Machine-learning estimates, not calculations

[surrogate r2SCAN+rVV10] hexagonal lanthanum(0001) on a hafnium nitride (100) substrate: work of separation = 2.1 J/m²
[surrogate r2SCAN+rVV10] I4/mcm TiSb2(101) on P42/mnm MoO2(100): work of separation = 1.23 J/m²
[surrogate r2SCAN+rVV10] bismuth oxytelluride (112) on a magnesium iodide (0001) substrate: work of separation = 0.22 J/m²
[surrogate r2SCAN+rVV10] Mo2GaC(0001) on a ruthenium ditelluride (100) substrate (remark: this method failed a lab check: work of separation): work of separation = 2.76 J/m²
[surrogate r2SCAN+rVV10] lithium(110)/molybdenum dioxide (100) (tugarinovite structure) (remark: this method has passed no lab check, and failed one on pairs that react): work of separation = 2.39 J/m²
[surrogate r2SCAN+rVV10] LaMg3(111) on a NaInS2(10-14) substrate (remark: this method failed a lab check: work of separation): work of separation = 1.76 J/m²
[surrogate r2SCAN+rVV10] I-42d ZnSiAs2(110) on I-42m Cu2ZnGeSe4(101): work of separation = 0.92 J/m²
[surrogate r2SCAN+rVV10] rubidium hexachlorostannate (110) on a Sr3BiN(110) substrate: work of separation = 1.08 J/m²
[surrogate r2SCAN+rVV10] dirhodium phosphide (111) on a zinc tungstate (110) substrate (remark: this method failed a lab check: work of separation): work of separation = 1.22 J/m²
[surrogate r2SCAN+rVV10] diplatinum silicide (100) on a magnesium stannide (110) substrate (remark: this method failed a lab check: work of separation): work of separation = 2.27 J/m²
[surrogate r2SCAN+rVV10] trigonal germanium dioxide (10-10) on a RbLaS2(10-14) substrate: work of separation = 1.16 J/m²
[surrogate r2SCAN+rVV10] rhodium(100) on a barium molybdate (101) substrate (remark: this method failed a lab check: work of separation): work of separation = 0.88 J/m²
[surrogate r2SCAN+rVV10] P63/mmc Pt2Si3(10-10) on Fm-3m LaS(100): work of separation = 1.75 J/m²
[surrogate r2SCAN+rVV10] silver subfluoride (10-10) on a tantalum monoboride (001) substrate: work of separation = 3.03 J/m²
[surrogate r2SCAN+rVV10] gold(111)/titanium dioxide (001) (brookite structure) (remark: this method failed a lab check: a work of adhesion's change between two substrates): work of separation = 0.64 J/m²
[surrogate r2SCAN+rVV10] titanium(0001)/hafnium oxide (001) (tetragonal zirconia structure) (remark: this method failed a lab check: a work of adhesion's change between two substrates): work of separation = 3.07 J/m²
[surrogate r2SCAN+rVV10] NdZn(111) on an indium antimonide (110) substrate (remark: this method failed a lab check: work of separation): work of separation = 1.83 J/m²
[surrogate r2SCAN+rVV10] niobium gallium carbide (0001) on a LaMg(110) substrate: work of separation = 2.73 J/m²
[surrogate r2SCAN+rVV10] titanium silicon carbide (10-12) on a LaMg(100) substrate: work of separation = 2.51 J/m²
[surrogate r2SCAN+rVV10] nickel monoboride (111) on a gold(110) substrate: work of separation = 2.54 J/m²
[surrogate r2SCAN+rVV10] hafnium(0001) on a lanthanum fluorosulfide (001) substrate (remark: this method failed a lab check: work of separation): work of separation = 2.08 J/m²
[surrogate r2SCAN+rVV10] Pm-3n Mo3Si(110) on Fd-3m ZnAl2S4(110) (remark: this method failed a lab check: work of separation): work of separation = 2.54 J/m²
[surrogate r2SCAN+rVV10] nickel subsulfide (21-31) on a chromium(110) substrate: work of separation = 3.22 J/m²
[surrogate r2SCAN+rVV10] Pmmn Cu3Al(001) on P-3m1 Cs2PtC2(10-10) (remark: this method failed a lab check: work of separation): work of separation = 0.64 J/m²